Provenance: each value below was estimated by a machine-learned model emulating the named method, and none was calculated or measured. Some random noise has been added.

Our surrogate HSE06 estimate of the overall cluster binding energy (all species neutral, positive when more stable than the fully separated parts) for a dopant-vacancy complex of composition Se2InV in Ge is 5.5 eV.
Modelling a complex of substitutional Se on the S site and a single vanadium interstitial at nearest-neighbour separation in ZnS with surrogate HSE06, one finds that the pair binding strength (energy by which the neutral pair lies below its separate neutral constituents) is about 0.8 eV.
At the surrogate HSE06 level, the binding energy (neutral pair relative to its separate neutral parts, positive if bound) for the first-neighbour pair formed by a single Ta atom replacing Si and an extra vanadium atom between lattice sites in SiGe, ordered as zinc blende (the real alloy is random) is 2.27 eV.
For an interface holding 5.4 atoms/nm² of B between Cr(110) and β-silicon nitride-type Si3N4(10-10) (remark: not checked against measurements), the relaxed work of separation at the surrogate r2SCAN level of theory is about 2.7 J/m2.
For Pt substituting for Si immediately neighbouring the H-on-Ge substitution in SiGe (F-43m), surrogate HSE06 gives the defect binding energy (pair and separate parts all uncharged, positive means bound) as 1.89 eV.
Surrogate r2SCAN dopant segregation energy for H at an interstitial site located at the Si(111)/TiB2 (AlB2 type) boundary (remark: an idealized interface): -0.61 eV.
Based on surrogate HSE06, the neutral complex binding energy for the F-on-Mo substitution in the first coordination shell of an added S atom on top of the layer in monolayer MoTe2 is estimated at 1.8 eV.
The surrogate HSE06 result for the defect-pair binding energy of substitutional Cu and a single Fe interstitial on neighbouring sites in silicon (remark: all defects neutral) is 1.8 eV.
Surrogate HSE06 binding energy (neutral pair relative to its separate neutral parts, positive if bound) for silicon containing a substitutional Re atom and Ge substituting for Si as nearest neighbours: 0.0 eV.
Q: What is the surrogate HSE06 full dissociation energy (cost of separating the cluster into a vacancy and individual dopants, all neutral) for a monovacancy with one C and two As substituted in its first shell in silicon? A: 4.30 eV.
Next is Si (Fd-3m) containing one Al atom in an interstitial position attached to a vacant site bordered by two Sn in substitutional positions (remark: all defects neutral), where surrogate HSE06 puts the interstitial-to-cluster binding energy at 3.8 eV.
The interfacial segregation energy obtained with surrogate r2SCAN for substitutional Si on the Ge site where amorphous SiO2 meets Ge(001) (remark: an idealized interface; a learned potential made the glass) is about -1.6 eV.
In the surrogate HSE06 description of the Cl_i defect held at a vacant site bordered by one As in substitutional positions in Si (Fd-3m), the interstitial binding energy (relative to the existing neutral cluster and a distant neutral interstitial, positive if bound) is 3.76 eV.
If surrogate r2SCAN+rVV10 is used for TiAl(101) deposited over H at a dose of 2.9e14 cm^-2 on Pd-ended PdCoO2(0001) (delafossite structure) (remark: this method has passed no lab check, and failed one on pairs that react), the resulting separation energy per unit area (after relaxation, impurity kept on the side that minimizes the energy) is 5.1 J/m2.
The predicted relaxed separation work for an interface holding 1.1e15 H atoms per square centimetre between Fe(110) and NiGe(011) (MnP structure) (remark: this method has passed no lab check, and failed one on pairs that react), using surrogate r2SCAN+rVV10, is 2.13 J/m2.
